# ML estimates for real and hypothetical materials (not simulated directly)

crystal  symmetry  theory  result
Mg3Ga10Cu4Pd2Pt2  R3m  ML-r2SCAN meta-GGA  elastic modulus c33 175 GPa
ZnNi2WO6  R3  ML-r2SCAN+U shifted to the HSE06 gap  ordinary index n_o at 589 nm (E ⊥ c) 2.3